Machine-learning estimates for real and hypothetical materials

According to ML-r²SCAN, orthorhombic MgCd3Se2S2 in No. 63 has an average lattice thermal conductivity κ_L at room temperature without isotope scattering (Boltzmann transport equation, r2SCAN) of 4.1 W/m-K.
At the ML-r2SCAN+rVV10 level, monoclinic BeGaSiP3 in No. 6 (temperature: 300) shows an average lattice thermal conductivity κ_L at room temperature without isotope scattering (Boltzmann transport equation, r2SCAN) of 56 W/m-K.